Estimated by a model fitted to DFT

ML-r2SCAN+rVV10 gives a K(110) coating on LiNbO3(11−20) (remark: this method failed a lab check: a work of adhesion's change between two substrates) a reversible work per unit area to separate the interface into two free surfaces of 0.91 J m-2.
ML-r2SCAN+rVV10 predicts that a hexagonal LaZn5(10-10)/α-Ti3SiC2(0001) junction has a work per unit area to separate the interface into two free surfaces of 3.47 J m-2.
ML-r2SCAN+rVV10 predicts that a tetragonal FePt(100)/tetragonal Sr2ZnN2(001) junction (remark: this method failed a lab check: work of separation) has a work per unit area to separate the interface into two free surfaces of 1.44 J m-2.
ML-r2SCAN+rVV10 gives Pm-3m PaIr3(100) on Pm-3m YB6(110) a work per unit area to separate the interface into two free surfaces of 4.87 J m-2.
ML-r2SCAN+rVV10 predicts that a tetragonal FePt(101)/cubic HfO2(111) junction (remark: this method failed a lab check: work of separation) has a work per unit area to separate the interface into two free surfaces of 1.02 J m-2.
ML-r2SCAN+rVV10 gives a cubic InAs(110)/tetragonal AgGaSe2(101) junction a work per unit area to separate the interface into two free surfaces of 0.58 J m-2.
ML-r2SCAN+rVV10 predicts that P63/mmc GaS(0001) on 4H SiC(0001)B has a work per unit area to separate the interface into two free surfaces of 0.58 J m-2.
ML-r2SCAN+rVV10 predicts that a cubic Laves phase YNi2(111)/TaN(10-10) (P-62m) junction has a work per unit area to separate the interface into two free surfaces of 4.29 J m-2.
ML-r2SCAN+rVV10 predicts that C2/c LiTa3O8(110) on R-3m BaTiF6(01-12) has a work per unit area to separate the interface into two free surfaces of 0.83 J m-2.
ML-r2SCAN+rVV10 predicts that a cubic C(111)/rhombohedral RbErO2(0001) junction has a work per unit area to separate the interface into two free surfaces of 0.48 J m-2.
ML-r2SCAN+rVV10 predicts that a tetragonal Th2N2Te(102)/cubic CaS(100) junction has a work per unit area to separate the interface into two free surfaces of 0.84 J m-2.
ML-r2SCAN+rVV10 predicts that a tetragonal MoSi2(110)/monoclinic In6S7(001) junction (remark: this method failed a lab check: work of separation) has a work per unit area to separate the interface into two free surfaces of 1.13 J m-2.
ML-r2SCAN+rVV10 predicts that Pm-3m YAg(110) on P3221 SiO2(10-10) (remark: this method failed a lab check: work of separation) has a work per unit area to separate the interface into two free surfaces of 3.36 J m-2.
ML-r2SCAN+rVV10 gives a cubic Laves phase LuIr2(111)/cubic Si(100) junction (remark: this method failed a lab check: work of separation) a work per unit area to separate the interface into two free surfaces of 3.81 J m-2.
ML-r2SCAN+rVV10 gives a CuAu-type NbIr(110)/orthorhombic YGe3(021) junction a work per unit area to separate the interface into two free surfaces of 3.6 J m-2.
ML-r2SCAN+rVV10 gives R-3m Ca2Pt3O8(0001) on 6H SiC(0001)A a work per unit area to separate the interface into two free surfaces of 3.45 J m-2.